Surrogate-model predictions

Task: estimate the estimated r2SCAN+rVV10 result for the trigonal Sb2Te(0001)/hexagonal C(0001) interface.
Answer: work of interfacial separation 0.29 J/m^2

Task: estimate the estimated r2SCAN+rVV10 result for the bcc Cr(100)/α-Al(111) interface.
Answer: work of interfacial separation 3.19 J/m^2

Task: estimate the estimated r2SCAN+rVV10 result for the pyrite-type PdSb2(110)/tetragonal CuAlS2(110) interface (remark: this method failed a lab check: work of separation).
Answer: work of interfacial separation 0.95 J/m^2

Task: estimate the estimated r2SCAN+rVV10 result for the rutile IrO2(100)/C-type Dy2O3(110) interface (remark: this method failed a lab check: work of separation).
Answer: work of interfacial separation 2.06 J/m^2

Q: What does estimated r2SCAN+rVV10 give for the cubic Ge(110)/orthorhombic MoO3(100) interface?
A: The work of interfacial separation is 0.7 J/m^2.

Q: What does estimated r2SCAN+rVV10 give for the orthorhombic Sb2S3(101)/orthorhombic LiC(011) interface?
A: The work of interfacial separation is 0.34 J/m^2.

Q: What does estimated r2SCAN+rVV10 give for Cmcm Nb2B3(010) on Fm-3m HfN(100)?
A: The work of interfacial separation is 5.18 J/m^2.

Q: What does estimated r2SCAN+rVV10 give for P63/mmc Pt2B(10-10) on P-6m2 MoC(11-20)?
A: The work of interfacial separation is 4.49 J/m^2.

Task: estimate the estimated r2SCAN+rVV10 result for the hexagonal Co(10-10)/orthorhombic TiSi(001) interface.
Answer: work of interfacial separation 3.48 J/m^2

Task: estimate the estimated r2SCAN+rVV10 result for the rhombohedral Bi2Te3(0001)/hexagonal Na3P(0001) interface.
Answer: work of interfacial separation 0.45 J/m^2

Task: estimate the estimated r2SCAN+rVV10 result for P63/mmc CuS(0001) on Cmcm CaAg(001).
Answer: work of interfacial separation 2.17 J/m^2

Task: estimate the estimated r2SCAN+rVV10 result for the hexagonal AuSn(10-10)/hcp Os(10-10) interface.
Answer: work of interfacial separation 2.92 J/m^2